Estimates, from a fitted model

Each compound, then its ML-estimated Debye temperature θ_D [K]
IrLaSr$_{2}$O$_{6}$: 356
Br$_{3}$NSn: 124
Ni$_{2}$AlDy: 308
YPd$_{0.9}$Fe$_{0.1}$Sb: 271
Ru$_{2}$Bi$_{2}$Ba: 168
Co$_{4}$FeEu$_{2}$LiP$_{5}$: 358
Zr$_{0.82}$Mn$_{0.18}$As$_{1.58}$Se$_{0.39}$: 319
KSbCu: 219
SrPdAl3: 348
Sb$_{3}$Ru: 269
MgPd$_{1.25}$Sb$_{0.95}$S$_{0.05}$: 261
Te1.97Ir0.93O0.03: 217
GaFe$_{4}$Y: 380
CoZrSi: 453
NdNi₅Ge: 349
V$_{2}$ScRb$_{3}$O$_{8}$: 345
YScCu4 (F-43m): 291
EuAuBr: 152
Ce3Zn2Se7: 227
Mn$_{2}$Si$_{5}$: 708
ZrAs1.3Sb0.1Se0.5: 348
BaIn6: 178
Fe$_{3}$AlLi$_{6}$O$_{9}$: 642
SnMnPt$_{2}$: 203
MnNa$_{3}$: 186
NaAl0.97Ga0.03Si: 375
EuB$_{2}$ (#194): 436
CaSi3: 511
Ag$_{2}$Mn$_{6}$Zr$_{3}$Dy$_{2}$Ge$_{8}$: 381
Ni$_{0.91}$Co$_{0.09}$S$_{2}$: 420
Cs2Au: 78.8
V$_{3}$C$_{5}$H$_{18}$Te$_{6}$S$_{2}$O$_{21}$: 256